Machine-learning estimates, not calculations

Ca(001) on HfSi2(101) (C49 structure)
functional: ML-predicted r²SCAN+rVV10
remark: this method has passed no lab check, and failed one on pairs that react
W_sep: 1.85 J/m^2

P42/mnm CoGa3(100) on I41/amd MoB(001)
functional: ML-predicted r²SCAN+rVV10
W_sep: 3.14 J/m^2

tetragonal Nb5Si3 (110) grown on tetragonal Ir3Si (001)
functional: ML-predicted r²SCAN+rVV10
W_sep: 5.11 J/m^2

trigonal PtSe2 (0001) grown on A15 Nb3Au (111)
functional: ML-predicted r²SCAN+rVV10
W_sep: 2.57 J/m^2

Al (111) on top of TiN (110) (rock salt structure)
functional: ML-predicted r²SCAN+rVV10
remark: this method has passed no lab check, and failed one on pairs that react
W_sep: 2.82 J/m^2

Fm-3m Al(100) on I4/m Ti5Se4(110)
functional: ML-predicted r²SCAN+rVV10
W_sep: 1.15 J/m^2

Pt3Sn (111) on top of NaTaO3 (001) (orthorhombic perovskite structure)
functional: ML-predicted r²SCAN+rVV10
remark: this method failed a lab check: a work of adhesion's change between two substrates
W_sep: 0.84 J/m^2

D0a Cu3Al (001) grown on cubic V3Sn (110)
functional: ML-predicted r²SCAN+rVV10
W_sep: 3.83 J/m^2

CsCl-type TiRe (111) grown on tetragonal Ba2CaWO6 (101)
functional: ML-predicted r²SCAN+rVV10
remark: this method failed a lab check: work of separation
W_sep: 1.95 J/m^2

Im-3m Cr(111) on Fm-3m Al(100)
functional: ML-predicted r²SCAN+rVV10
W_sep: 3.39 J/m^2

orthorhombic Ru2Si (010) grown on ferroelectric orthorhombic HfO2 (100)
functional: ML-predicted r²SCAN+rVV10
remark: this method failed a lab check: work of separation
W_sep: 1.54 J/m^2

Fm-3m ErSb(100) on P42/mnm MgF2(100)
functional: ML-predicted r²SCAN+rVV10
remark: this method failed a lab check: work of separation
W_sep: 0.51 J/m^2

Pm-3m YZn(111) on P63/mmc Re(10-10)
functional: ML-predicted r²SCAN+rVV10
W_sep: 3.62 J/m^2

P-3m1 BaMg2Sb2(0001) on Pnma SnSe(100)
functional: ML-predicted r²SCAN+rVV10
W_sep: 0.6 J/m^2

Pnma CaZrO3(010) on Pnma SrSnO3(010)
functional: ML-predicted r²SCAN+rVV10
W_sep: 3.09 J/m^2

tetragonal TaO2 (110) grown on tetragonal Nb4N5 (100)
functional: ML-predicted r²SCAN+rVV10
W_sep: 2.51 J/m^2